Rough figures, taken from calculations and perturbed at random.

The approximate HSE06 result for the (0/-) charge transition level above the VBM of a defect pair of an Al dopant on a Hf site and a vacant O site in monoclinic ordered Hf$_{0.5}$Zr$_{0.5}$O$_{2}$ (Pc, #7, alloy in an ordered configuration) is 4.52 eV.
In the approximate r2SCAN description of a defect pair of a Ta dopant on a W site and a vacant W site in tungstenite (tungsten(IV) sulfide) (P6$_{3}$/mmc, #194) (remark: Ta_W–v_W(-3) may not be converged), the (2-/3-) charge transition level above the VBM is about 0.6 eV.
The short answer is that the approximate r2SCAN segregation energy normalised per defect for a Σ19(116) grain boundary in Mo with substitutional S at the loose site is -1.97 eV.
The valence band discontinuity ΔE$_{v}$ (positive if higher in the bottom layer) that approximate r²SCAN+rVV10 with HSE06 band edges assigns to a WTe$_{2}$/HfSeS heterobilayer (remark: unreliable, as it has next to no gap; this method failed a lab check: barrier for holes) is -1.19 eV.
Within the approximate HSE06 approximation, the pair binding energy for neutral defects (energy cost of separating the pair) for a defect pair of a C dopant on an O site and an In dopant on a Ga site in monoclinic gallium sesquioxide takes the value -0.4 eV.
The approximate r2SCAN result for the barrier to migration in the [0 0 1] direction of Ar migration by the interstitial mechanism in GeO2 (P42/mnm, rutile, charge 0) is 0.4 eV.
Approximate HSE06 puts the (-/2-) charge transition level above the VBM for a defect pair of a Ti dopant on an Al site and an Y dopant on an Al site in sapphire (aluminum(III) oxide) at about 7.46 eV.
The p-SBH that approximate r²SCAN with HSE06 band edges assigns to crystalline IrPt on amorphous ZrO2 (remark: a learned potential made the glass; doubtful) is 2.9 eV.
System: silicon contacted by amorphous Zr$_{0.50}$Si$_{0.50}$ (sample 2) with Sn in place of Si at site 1 of plane 4 (4 neighboring Si atoms); functional: approximate r²SCAN (Ansatz, on VASP's structure, cells: 4, spin orbit: False); energy of segregation from the bulk: about -2.61 eV.
We consider a F dopant on an O site in hexagonal lanthanum sesquioxide (P$\bar{3}$m1, #164), for which the approximate HSE06 (+/-) charge transition level above the VBM is about 4.99 eV.
The approximate r2SCAN result for the ΔE vs. main interface site (Ge site, Ge interior) of a substitutional Mg impurity (Ge or Si site) at the Ge-on-Si(111) interface (1.95×10¹⁴/cm²) is -0.1 eV.
For the pair binding energy for Al$_{In}^{×}$ + N$_{O}^{•}$ → (Al$_{In}$–N$_{O}$)$^{•}$ (energy cost of separating the pair) of a defect pair of an Al dopant on an In site and a N dopant on an O site in bixbyite diindium trioxide (Ia$\bar{3}$, #206), approximate PBE0 yields about 0.51 eV.
Note that the approximate r²SCAN (VASP, relaxed, k points: 6) Φ$_{Bn}$ shift for silicon contacted by amorphous Ti$_{0.50}$Si$_{0.50}$ (sample 11) with As in place of Si at site 1 of plane 4 (4 neighboring Si atoms) is -0.27 eV.
System: Hf$_{i}$ migration in α-quartz silicon(IV) oxide (P3$_{2}$21, #154, +4 charge state) (remark: r2SCAN's barrier changed by +0.37 eV from the smaller supercell to the larger, so it may not be converged in the cell's size); functional: approximate r2SCAN; migration barrier ΔE$_{m}$ in all three dimensions (upper limit): 1.62 eV.
If you need the barrier to migration in the [0 0 1] direction for Ca migration by the interstitial mechanism in HfO2 (Pca21, polar orthorhombic, charge +2) (remark: r2SCAN's barrier changed by +0.47 eV from the smaller supercell to the larger, so it may not be converged in the cell's size), approximate r2SCAN gives about 1.9 eV.
The approximate r²SCAN+rVV10 with HSE06 band edges prediction for the p-SBH of the In(001)/BiOI monolayer contact (remark: this method failed a lab check: a barrier's change between two contacts, against spectra) is 2.51 eV.
